{"formula": "tetragonal Zn2GaTaN4", "sg": "I-4", "case": "(102) surface plane", "xc": "ML-DFT (r2SCAN)", "E_surf [J/m2]": 1.8}
{"formula": "Ba15Cu6ReO18", "sg": "Pmma", "case": "(112) surface", "xc": "ML-DFT (r2SCAN)", "E_surf [J/m2]": 0.6}